Surrogate-model predictions

| crystal | method | remark | separation work [J m-2] |
|---|---|---|---|
| I4/mmm In(101) grown on I-42d CuInS2(101) | ML-predicted r2SCAN+rVV10 | this method failed a lab check: work of separation | 0.8 |
| Fm-3m Co2MnAl(100) grown on P-4m2 InGaAs2(112) [zincblende (110)] | ML-predicted r2SCAN+rVV10 | this method failed a lab check: work of separation | 2.2 |
| P4/nmm CuMnAs(100) grown on Im-3m Mo(100) | ML-predicted r2SCAN+rVV10 | - | 3.6 |
| P63/mcm Zr5Al3C(0001) grown on Pm-3m HoRh(111) | ML-predicted r2SCAN+rVV10 | - | 3.9 |
| Im-3m Nb(110) grown on P6422 TaSi2(10-10) | ML-predicted r2SCAN+rVV10 | - | 4.7 |
| I4/mmm CaO2(001) grown on P21/c TaON(100) | ML-predicted r2SCAN+rVV10 | - | 1 |
| P63/mmc AlTi4N3(0001) grown on R-3 CaSnF6(11-20) | ML-predicted r2SCAN+rVV10 | this method failed a lab check: work of separation | 3.1 |
| I4/mcm TiSb2(101) grown on R-3m RbDyO2(0001) | ML-predicted r2SCAN+rVV10 | this method failed a lab check: work of separation | 0.3 |
| Fm-3m Ag(100) grown on Fd-3m SrPd2(110) | ML-predicted r2SCAN+rVV10 | - | 2 |
| I-42d SiO2(110) on F-43m BeS(110) | ML-predicted r2SCAN+rVV10 | - | 1.3 |
| R-3c AlF3(0001) grown on R-3c Cr2O3(0001) | ML-predicted r2SCAN+rVV10 | - | 1 |
| I4/mmm ZrAl3(001) grown on Pnnm OsP2(101) | ML-predicted r2SCAN+rVV10 | this method failed a lab check: work of separation | 3.5 |
| Cmcm FeAl6(100) grown on Fm-3m SrS(100) | ML-predicted r2SCAN+rVV10 | this method failed a lab check: work of separation | 0.6 |
| P63/mmc Mg(0001) grown on P4/mbm Nb3B2(100) | ML-predicted r2SCAN+rVV10 | - | 2.4 |
| F-43m NiMnSb(111) grown on Fm-3m AcH2(111) | ML-predicted r2SCAN+rVV10 | - | 2.1 |
| Fm-3m TaN(100) on I-4 ZnGa2Te4(100) | ML-predicted r2SCAN+rVV10 | this method failed a lab check: work of separation | 0.8 |
| Fd-3m ZrW2(100) grown on Fm-3m CaO(100) | ML-predicted r2SCAN+rVV10 | this method failed a lab check: work of separation | 1.4 |
| Pm-3m Ni3Si(111) grown on R-3c GaF3(0001) | ML-predicted r2SCAN+rVV10 | this method failed a lab check: work of separation | 1.4 |
| P63mc Ru7B3(0001) grown on P6/mmm LaCu2(10-10) | ML-predicted r2SCAN+rVV10 | - | 3.9 |
| I-42d ZnSiAs2(110) grown on Fm-3m CeO2(110) | ML-predicted r2SCAN+rVV10 | - | 1.6 |
| P63/mmc Ti2AlN(0001) grown on I41/amd Sn(100) | ML-predicted r2SCAN+rVV10 | - | 3.3 |
| I4/mmm TaNi2(001) on C2/m TaSb2(20-1) | ML-predicted r2SCAN+rVV10 | - | 2.9 |
| P21/m ZrTe3(001) grown on R-3m LiCoO2(10-14) | ML-predicted r2SCAN+rVV10 | this method failed a lab check: work of separation | 0.4 |
| Pca21 HfO2(110) on Pm-3m K3OI(100) | ML-predicted r2SCAN+rVV10 | - | 2 |